Machine-learning estimates, not calculations

The C interstitial and the Fe interstitial on neighbouring sites in quartz-type GeO2 was studied in ML-estimated HSE06 (remark: shallow levels aren't counted), where its energy of the 0/-1 transition above the valence band top equals 4.62 eV.
Within ML-estimated HSE06, the Fe_Al-Fe_Al complex in α-Al2O3 [R-3c] (remark: shallow levels aren't counted) is found to have an energy of the -3/-4 transition above the valence band top of 7.97 eV.
Within estimated HSE06, an O_Si substitution next to a Cu atom at an interstitial site in α-quartz SiO2 [P3221] (remark: shallow levels aren't counted) is found to have a ε(+2/+1) above the valence band maximum of 0.73 eV.
A complex of N at an interstitial site and the N interstitial at nearest-neighbour separation in monoclinic HfO2 was studied in ML-estimated HSE06 (remark: shallow levels aren't counted), where its ε(+4/+2) − E_V equals 1.18 eV.
Ga substituting for Zr next to a Se atom occupying an O site in monoclinic ZrO2 was studied in surrogate HSE06 (remark: shallow levels aren't counted), where its +1/-1 level relative to the VBM equals 2 eV.
A chlorine atom occupying a carbon site next to substitutional tungsten on the carbon sublattice in cubic diamond (C) was studied in ML-predicted HSE06 (remark: shallow levels aren't counted), where its +4/+3 thermodynamic level (from VBM) equals 0.38 eV.
Nb on Ga's site next to interstitial H in wurtzite GaN [P63mc] was studied in surrogate HSE06 (remark: shallow levels aren't counted), where its transition level above valence band (+3/+1) equals 1.54 eV.
A nearest-neighbor pair of Zr in place of one Al atom and substitutional Sn on the Al sublattice in wurtzite AlN [P63mc] was studied in surrogate HSE06 (remark: shallow levels aren't counted), where its transition level above valence band (+2/0) equals 3.65 eV.
Within ML-predicted HSE06, the Te_O-In_i pair in bixbyite In2O3 (remark: shallow levels aren't counted) is found to have a ε(+5/+3) − E_V of 0.47 eV.